Machine-learning estimates, not calculations

- ScRh3 (100) (Pm-3m) on top of Pb2ZrTiO6 (100) (I4mm) [perovskite (110)]: ML-r²SCAN+rVV10 (remark: this method failed a lab check: work of separation) interfacial work of separation 2.37 J/m2
- Ni3B (001) (Pnma) on top of Pd3Te2 (110) (Cmcm): ML-r²SCAN+rVV10 interfacial work of separation 2.88 J/m2
- ScGe2 (001) (Cmcm) on top of La (100) (Fm-3m): ML-r²SCAN+rVV10 interfacial work of separation 2.44 J/m2
- Li (110)/PbWO4 (001) (scheelite type) stack: ML-r²SCAN+rVV10 (remark: this method failed a lab check: a work of adhesion's change between two substrates) interfacial work of separation 1.47 J/m2
- HfIr3 (100) (Pm-3m) on top of SnO2 (100) (P4_2/mnm): ML-r²SCAN+rVV10 (remark: this method failed a lab check: work of separation) interfacial work of separation 3.24 J/m2
- C (111) (Fd-3m) on top of MoTe2 (0001) (P6_3/mmc): ML-r²SCAN+rVV10 interfacial work of separation 1.03 J/m2
- Rh (100) (Fm-3m) on top of Bi2GeO5 (100) (Cmc2_1): ML-r²SCAN+rVV10 (remark: this method failed a lab check: work of separation) interfacial work of separation 1.96 J/m2
- Be (0001)/MoN (10−11) (δ-MoN type) stack: ML-r²SCAN+rVV10 (remark: this method has passed no lab check, and failed one on pairs that react) interfacial work of separation 3.39 J/m2